# Predictions of a model fitted to DFT for real and hypothetical materials (not simulated directly)

Task: estimate the ML-r2SCAN result for an amorphous SiO<sub>2</sub>–HfO<sub>2</sub> dielectric stack incorporating a layer of Ac–Mo–O with cation fractions of 75% Ac and 25% Mo (remark: a learned potential made the glass; this method failed a lab check; the HfO2 is largely crystalline).
Answer: ΔV<sub>T</sub> -0.528 V

Q: What does ML-r2SCAN give for amorphous SiO2/HfO2 with an oxide layer of 75% In and 25% Li (remark: a learned potential made the glass; this method failed a lab check; the HfO2 is largely crystalline)?
A: The ΔV<sub>T</sub> is -0.423 V.

Task: estimate the ML-r2SCAN result for a-SiO<sub>2</sub>/SrO_x/a-HfO<sub>2</sub> (remark: a learned potential made the glass; this method failed a lab check; the HfO2 is largely crystalline).
Answer: ΔV<sub>T</sub> -1.148 V

Task: estimate the ML-r2SCAN result for amorphous SiO2/HfO2 with an oxide layer of 75% Ra and 25% Ba (remark: a learned potential made the glass; this method failed a lab check; the HfO2 is largely crystalline).
Answer: ΔV<sub>T</sub> -1.224 V

Task: estimate the ML-r2SCAN result for an amorphous SiO<sub>2</sub>–HfO<sub>2</sub> dielectric stack incorporating a layer of In–Ga–O with cation fractions of 50% In and 50% Ga (remark: a learned potential made the glass; this method failed a lab check; the HfO2 is largely crystalline).
Answer: ΔV<sub>T</sub> -0.038 V

Task: estimate the ML-r2SCAN result for an amorphous SiO<sub>2</sub>–HfO<sub>2</sub> dielectric stack incorporating a layer of Mo–Na–O with cation fractions of 75% Mo and 25% Na (remark: a learned potential made the glass; this method failed a lab check; the HfO2 is largely crystalline).
Answer: ΔV<sub>T</sub> -0.757 V

Q: What does ML-r2SCAN give for amorphous SiO2/HfO2 with an oxide layer of 50% Ge and 50% Mo (remark: a learned potential made the glass; this method failed a lab check; the HfO2 is largely crystalline)?
A: The ΔV<sub>T</sub> is -0.189 V.

Q: What does ML-r2SCAN give for an amorphous SiO<sub>2</sub>–HfO<sub>2</sub> dielectric stack incorporating a layer of Ce–Ca–O with cation fractions of 75% Ce and 25% Ca (remark: a learned potential made the glass; this method failed a lab check; the HfO2 is largely crystalline)?
A: The ΔV<sub>T</sub> is -0.546 V.

Task: estimate the ML-r2SCAN result for an amorphous SiO<sub>2</sub>–HfO<sub>2</sub> dielectric stack incorporating a layer of Lu–Te–O with cation fractions of 75% Lu and 25% Te (remark: a learned potential made the glass; this method failed a lab check; the HfO2 is largely crystalline).
Answer: ΔV<sub>T</sub> -0.321 V

Task: estimate the ML-r2SCAN result for an amorphous SiO<sub>2</sub>–HfO<sub>2</sub> dielectric stack incorporating a layer of Y–Li–O with cation fractions of 75% Y and 25% Li (remark: a learned potential made the glass; this method failed a lab check; the HfO2 is largely crystalline).
Answer: ΔV<sub>T</sub> -0.562 V

Task: estimate the ML-r2SCAN result for an amorphous SiO<sub>2</sub>–HfO<sub>2</sub> dielectric stack incorporating a layer of Dy–C–O with cation fractions of 75% Dy and 25% C (remark: a learned potential made the glass; this method failed a lab check; the HfO2 is largely crystalline).
Answer: ΔV<sub>T</sub> -0.379 V

Q: What does ML-r2SCAN give for an amorphous SiO<sub>2</sub>–HfO<sub>2</sub> dielectric stack incorporating a layer of Zr–Mg–O with cation fractions of 75% Zr and 25% Mg (remark: a learned potential made the glass; this method failed a lab check; the HfO2 is largely crystalline)?
A: The ΔV<sub>T</sub> is -0.137 V.

Task: estimate the ML-r2SCAN result for an amorphous SiO<sub>2</sub>–HfO<sub>2</sub> dielectric stack incorporating a layer of Tb–Sr–O with cation fractions of 50% Tb and 50% Sr (remark: a learned potential made the glass; this method failed a lab check; the HfO2 is largely crystalline).
Answer: ΔV<sub>T</sub> -0.844 V

Q: What does ML-r2SCAN give for amorphous SiO2/HfO2 with an oxide layer of P, at 3.6×10¹⁴ cations/cm² (remark: a learned potential made the glass; this method failed a lab check; the HfO2 is largely crystalline)?
A: The ΔV<sub>T</sub> is -0.478 V.

Task: estimate the ML-r2SCAN result for an amorphous SiO<sub>2</sub>–HfO<sub>2</sub> dielectric stack incorporating a layer of La–Ti–O with cation fractions of 75% La and 25% Ti (remark: a learned potential made the glass; this method failed a lab check; the HfO2 is largely crystalline).
Answer: ΔV<sub>T</sub> -0.496 V

Task: estimate the ML-r2SCAN result for an amorphous SiO<sub>2</sub>–HfO<sub>2</sub> dielectric stack incorporating a layer of La–Yb–O with cation fractions of 50% La and 50% Yb (remark: a learned potential made the glass; this method failed a lab check; the HfO2 is largely crystalline).
Answer: ΔV<sub>T</sub> -0.468 V